Learned estimates of DFT results (not calculations)

| compound | symmetry | theory | result |
|---|---|---|---|
| CdAgAs | F$\bar{4}$3m | ML-DFT-r2SCAN | cohesive energy 2.24 eV/atom |
| KCaBiBr$_6$ | P312 | ML-r2SCAN with spin–orbit coupling | SOC-induced conduction-band spin splitting 148.7 meV |